Estimates, from a fitted model

# ML-estimated bulk modulus [GPa]; ML-estimated melting temperature T_m [K]
hexagonal NdNb2Ge (P6_3/mmc) 110, 1908
KPtF3 67, 1017
Pd2Ru4O 260, 1655
Zn1.92Ti1.04Si0.4O3.6 140, 1634
monoclinic Ca0.6Sr0.4ZnSi2O6 (C2/c) 110, 1539
Ge0.96P2Sn0.04Zn 79, 1288
Ru3Cd7 110, 1174
Sm0.08Gd0.92CoO2.968 190, 2022
Mo3Sb6.59Te0.41 110, 1472
O7Tb2Zr2 170, 2527
Ce2Ho2O7 170, 2552
Ge2TeO 29, 803
CaCs3I5 11, 940
PbRe2BaCO11 44, 1082
Ag2Se2 41, 867
La0.18Ca0.82MnO3 180, 1953
Cu3Ti4MgO12 200, 1790
CoFeIn6Ba3Si7 67, 1141
Tl2Te5O13 77, 1044
As8Te3 45, 771
LaSbO4 110, 1971
Cr0.9Ga1.1O3 220, 2190
AgNdO2 100, 1970
Gd2SnO2Se3 66, 1548
OsFeCd2O6 180, 1473
AgSbS1.8Se0.2 30, 765
PtLu6Ca3S14 76, 1742
O7Y2Zr2 170, 2538
EuFe2As1.5P0.5 48, 1426
tetragonal Si0.97Al0.03O1.972H0.016 (P4_2/mnm) 310, 1655
AgHf2MnF11 59, 1080
YTa2Ru2 170, 2119